Estimated by a model fitted to DFT

ML-estimated HSE predicts that C on O's site next to Nb on Sn's site in rutile SnO2 (P42/mnm) has a binding energy (positive if they attract) (between neutral defects) of 1.38 eV.